Rough figures, taken from calculations and perturbed at random.

For a Fe dopant on a Ga site complexed with a Be dopant on a Ga site in GaN, we find the approximate DFT (r2SCAN) E(2-/-) - E_VBM to be about 3.28 eV.
Note on a H interstitial defect complexed with a H interstitial defect in monoclinic ZrHfO4 (Pc, ordered alloy structure): E(2-/0) - E_VBM with approximate hybrid DFT (HSE06) is about 3.3 eV.
Method: approximate hybrid DFT (HSE06); property: E(2+/3+) - E_VBM; structure: a F interstitial defect complexed with a N dopant on an O site in monoclinic HfO2 (P2_1/c) (remark: N_O–F_i(+3) can rearrange into a lower defect; the host may rearrange around N_O–F_i(+3); N_O–F_i(+2) can rearrange into a lower defect; the host may rearrange around N_O–F_i(+2); N_O–F_i can rearrange into a lower defect); value: about 1.2 eV.
The value we adopt for the approximate DFT (r2SCAN) E(-/0) - E_VBM of a Ti dopant on an Al site complexed with a C dopant on an O site in corundum (Al2O3) is about 3.1 eV.
Based on approximate DFT (r2SCAN), the E(+/3+) - E_VBM for C on O's site next to interstitial H in HfZrO4 (Pc, an ordered alloy) is estimated at about 1.67 eV.
Approximate DFT (r2SCAN) | a Zr dopant on an Al site complexed with a Hf dopant on an Al site in α-Al2O3 (remark: some electrons of Hf_Al–Zr_Al(-3) may be the host's own) | E(3-/2-) - E_VBM | 6.95 eV
Using approximate hybrid DFT (HSE06), we find that the E(2-/-) - E_VBM for a Fe dopant on an Al site in α-Al2O3 is about 7.4 eV.
Applied to Si on Al's site next to a vacancy of N in wurtzite AlN (P63mc), approximate PBE0 gives the E(0/+) - E_VBM as 3.79 eV.
With the approximate PBE0 functional, the E(0/+) - E_VBM for interstitial F complexed with an Y dopant on a Ca site in α-CaF2 works out to about 1.99 eV.
The approximate hybrid DFT (HSE06) value of the E(2-/-) - E_VBM for a N dopant on an O site complexed with an In dopant on a Sn site in alpha-SnO is 0.88 eV.
Result for a Ga vacancy defect complexed with a Te dopant on a P site in GaP, approximate DFT (r2SCAN) level, E(-/0) - E_VBM: -0.1 eV.
Applied to Al on Ge's site next to Si on Ge's site in α-quartz GeO2 (P3121), approximate hybrid DFT (HSE06) gives the E(-/0) - E_VBM as 1.69 eV.
The value we adopt for the approximate DFT (r2SCAN) E(-/+) - E_VBM of interstitial O complexed with a Zr dopant on an Y site in cubic Y2O3 (Ia-3) is 0.93 eV.
System: Ca on Y's site next to Zr on Y's site in cubic Y2O3 (Ia-3); functional: approximate PBE0; E(0/+) - E_VBM: 0.94 eV.
The approximate hybrid DFT (HSE06) result for the E(5+/7+) - E_VBM of a F dopant on an O site complexed with a C dopant on an O site in monoclinic HfO2 (remark: C_O–F_O(+7) has rearranged away from the named sites; C_O–F_O(+7) may not be converged; C_O–F_O(+5) may not be converged) is 1.7 eV.
Here the E(0/+) - E_VBM for an O dopant on a S site complexed with a Cl dopant on a S site in 2H-WS2 (P6_3/mmc) is given by approximate hybrid DFT (HSE06) as about 0.96 eV.
